At the ML-HSE06, on the structure from r2SCAN+rVV10 level, orthorhombic Pb3Hf2O7 (Cmc21) shows an ε∞ (HSE06) of 5.3.
According to ML-r2SCAN and r2SCAN+rVV10, triclinic C19H24N4O2 (P1) has an optical dielectric constant of 2.8.
According to ML-r2SCAN, orthorhombic GaBN2 (Pna21) has an optical dielectric constant of 5.1.
At the ML-HSE06 level, tetragonal Rb6SrBr4Cl4 (I4122) shows an optical dielectric constant of 2.4.
According to ML-r2SCAN, Ti2Zn5Si6N14 (P21/m) has a r2SCAN electronic dielectric constant of 5.5.
At the ML-r2SCAN level, rhombohedral Tl2SrSe2 (R-3m) shows a r2SCAN electronic dielectric constant of 7.3.
According to ML-HSE06, trigonal LaFeIrO6 (P312) has an optical dielectric constant of 6.4.
At the ML-r2SCAN and r2SCAN+rVV10 level, Nd3CoGaS7 (P21/m) shows an optical dielectric constant of 7.0.
At the ML-HSE06 level, trigonal Al2SbTe (P-3m1) shows an optical dielectric constant of 8.
According to ML-HSE06, orthorhombic Ca2(PdO3)F2 (Pnma) has an optical dielectric constant of 4.1.
At the ML-r2SCAN level, tetragonal FrLu2AuS4 (P-421c) shows a r2SCAN electronic dielectric constant of 5.9.
According to ML-r2SCAN, orthorhombic Li5Hf5In3Sn2Pt5 (P21212) has an optical dielectric constant of 17.
At the ML-r2SCAN level, orthorhombic AlRhSe3 (Pnma) shows an optical dielectric constant of 8.
At the ML-HSE06 level, orthorhombic ordered Cd0.5Zn0.5Sb0.5As0.5 (Pnnm) shows an optical dielectric constant of 18.
At the ML-r2SCAN level, rhombohedral Mg3Mo2O9 (R-3c) shows a r2SCAN electronic dielectric constant of 3.2.
At the ML-HSE06 level, LiBa2InTe3 (P-1) shows an optical dielectric constant of 6.4.
According to ML-r2SCAN, cubic CsAsCl6 (F-43m) has a r2SCAN electronic dielectric constant of 3.2.
According to ML-r2SCAN+U and HSE06, triclinic BaTi8O16 (P-1) has an optical dielectric constant of 5.4.
According to ML-r2SCAN, tetragonal Ba3Mg5Cu2Te10 (I4/m) has a r2SCAN electronic dielectric constant of 7.6.
According to ML-HSE06, rhombohedral Cs3La2BPbSe7 (R-3m) has an optical dielectric constant of 5.3.
According to ML-r2SCAN and r2SCAN+rVV10, orthorhombic CsNdZnTe3 (Cmcm) has an optical dielectric constant of 6.1.
According to ML-HSE06, trigonal PdTiTeO6 (P-31c) has an optical dielectric constant of 4.9.
According to ML-HSE06, monoclinic CsB2SbTe2Se (P21) has an optical dielectric constant of 5.8.
According to ML-r2SCAN, Na2CdSnS4 (C2) has a r2SCAN electronic dielectric constant of 4.5.
According to ML-r2SCAN and r2SCAN+rVV10, tetragonal Cd2OSe (I-42d) has an optical dielectric constant of 7.3.
At the ML-r2SCAN level, tetragonal Al2InMo3N9 (P4/m) shows an optical dielectric constant of 5.9.
At the ML-HSE06 level, monoclinic Sr3ZnO4 (P21/m) shows an optical dielectric constant of 3.4.
According to ML-r2SCAN and PBEsol+U, Ag2CuAsS4 (Pmn21) has an optical dielectric constant of 11.
At the ML-r2SCAN level, triclinic Ba5InFeAgO9 (P1) shows an optical dielectric constant of 5.1.
At the ML-r2SCAN level, TlZnBr3 (P1) shows a r2SCAN electronic dielectric constant of 3.8.
At the ML-r2SCAN level, Sr3Eu4O9 (R3) shows a r2SCAN electronic dielectric constant of 4.3.
According to ML-HSE06, tetragonal Ba3SrHfMn3O12 (P-4) has an optical dielectric constant of 5.6.